Estimates, from a fitted model

Columns: ML-estimated volume per atom [Å³]; ML-estimated shear modulus μ [GPa]
H₈C₅SN₂Cl₂ | 11.64 5.4
Cd₃Bi₂S₆ | 23.6 21.7
Ce₂V₂AuO | 18.84 40.4
SmNiGe | 18.94 45.0
ErIO | 23.4 25.2
RbSnB3O7 | 12.65 35.8
Na₃HoBr₆ [P2₁/c] | 30.0 8.7
Na5Sn16Rh10 | 20.5 40.6
TaFeSe₂ | 19.01 29.0
Li₀.₁₇Zn₀.₈₃Ga₀.₅Ge₁.₅N₃ | 11.59 97
ZnH9N3O4I2 | 12.81 7.5
Cs₂Mo₂MgO₈ [C2/m] | 19.60 14.3
YPbNO2 | 15.13 48.7
FeB₅ZnO₁₀ | 8.76 95
Cs₅Bi₈ | 43.6 9.3
DyCo₃Si₂ | 13.70 108
strontium phosphide | 30.5 21.4
BaNaLaSe₃ | 30.1 20.2
Sr₃P₅NO₁₄ | 13.51 33.6
PbC2N2O2 | 13.64 16.3
Na₃GaAl₄O₉ | 12.59 40.1
Sm2P3Au | 21.0 48.1
ScHBr | 17.34 24.8
BaNaNdO9Si3 | 14.12 40.0
BaPrI₄ | 40.3 9.3
NdGd₂ClO₄ | 16.68 45.6
CsSmSiSe₄ | 30.7 12.3
GdIn₂Ni | 20.9 37.9
Pr₃Sn₄Pt₇ | 20.5 40.9
Ca3PdGe2O9 | 12.26 58
In₃ZnAlS₇ [P6₃] | 22.2 24.4
Cs2Zr6O13 [C2/m] | 15.49 54